ML-r2SCAN+rVV10 predicts that the (3 1 1) facet of silicon monoselenide (SiSe) (Fm-3m) has a workfunction of 4.3 eV.
ML-r2SCAN+U predicts that Co2AlNb4Ti2LaO19 (P3c1) has a ΔE_f of -2.9 eV atom⁻¹.
ML-r2SCAN and r2SCAN+rVV10 predicts that K3GdP2 (Ibam) has an ε(0) of 11.
ML-r2SCAN+rVV10 predicts that amorphous As33Ge4In63 (remark: a learned potential made the glass) has a ρ of 6.5 g/cm^3.
ML-DFT-r2SCAN gives the (1 0 0) facet of AgPd4Ti5 (P42_12) a surface energy of 1.8 J/m^2.
ML-r2SCAN with HSE06's shift predicts that amorphous La82Se18 oxynitride with 61% N (remark: a learned potential made the glass; this method failed a lab check) has a predicted Tauc gap of 2.6 eV.
ML-DFT-HSE06 predicts that Ag on Zn's site in AgZn2GaSe4 (I-42m) (remark: further charges may be stable) has a (−1/0) defect level above the top of the valence band of 0.3 eV.
ML-DFT-r2SCAN gives the (3 3 1) facet of TaOs2Si (Fm-3m) a surface energy of 1.3 J/m^2.
ML-DD-RSH-CAM predicts that a Li atom occupying a Ca lattice site (Li(Ca)) in Ca4SiN4 (P2_1/c) (remark: further charges may be stable) has a (−1/0) defect level above the top of the valence band of 1.0 eV.
ML-DFT-r2SCAN gives Eu3Pt2 (P6/mmm) an ω_p of 2.1 eV.
ML-DFT-r2SCAN predicts that an AgPt electrode on hafnium oxide (remark: a learned potential made the glass; this method failed a lab check) has an effective work function of the metal on the dielectric of 4.4 eV.
ML-DFT-r2SCAN gives the (11-20) facet of NbNaMg3O6 (R-3c) an ionization potential of 5.2 eV.